Machine-learning estimates (not calculations).

Crystal, Method, Remark, n-type barrier height [eV]
1L-BiOBr in contact with PdBi₂, ML-r²SCAN+rVV10 with HSE06 band edges, this method failed a lab check, -0.44
monolayer BiOBr on Au(111), ML-r²SCAN+rVV10 with HSE06 band edges, this method failed a lab check, -0.08
1L-SnO in contact with HfTe₂, ML-r²SCAN+rVV10 with HSE06 band edges, this method failed a lab check, 2.63
monolayer WSSe (Se side down) on Ta(110), ML-r²SCAN+rVV10 with HSE06 band edges, this method failed a lab check, 0.94
1L-Bi₂Te₃ in contact with TiSe₂, ML-r²SCAN+rVV10 with HSE06 band edges, this method failed a lab check, 0.26
1L-PdSe₂ in contact with Cu(100), ML-r²SCAN+rVV10 with HSE06 band edges, this method failed a lab check, 0.89
1L-WSi₂N₄ in contact with Ti₃C₂Cl₂, ML-r²SCAN+rVV10 with HSE06 band edges, this method failed a lab check, 1.90
1L-ZrSe₂ in contact with TaSe₂, ML-r²SCAN+rVV10 with HSE06 band edges, this method failed a lab check, 0.64
1L-PtS₂ in contact with ZrSiTe, ML-r²SCAN+rVV10 with HSE06 band edges, this method failed a lab check, 0.83
monolayer BiOBr on Cu3Au(111), ML-r²SCAN+rVV10 with HSE06 band edges, this method failed a lab check, -0.33
1L-Bi₂Se₃ in contact with Sn(100), ML-r²SCAN+rVV10 with HSE06 band edges, this method failed a lab check, -0.78
1L-PbI₂ in contact with VTe₂, ML-r²SCAN+rVV10 with HSE06 band edges, this method failed a lab check, 0.61
1L-BiOBr in contact with CuZn(110), ML-r²SCAN+rVV10 with HSE06 band edges, this method failed a lab check, -0.25
1L-α-In₂Se₃ (octahedral In down) in contact with Pt₃Sn(111), ML-r²SCAN+rVV10 with HSE06 band edges, this method failed a lab check, -0.31
monolayer MoTe2 on ZrSiSe, ML-r²SCAN+rVV10 with HSE06 band edges, this method failed a lab check, 1.16
monolayer WSi2N4 on Pd(110), ML-r²SCAN+rVV10 with HSE06 band edges, this method failed a lab check, 1.00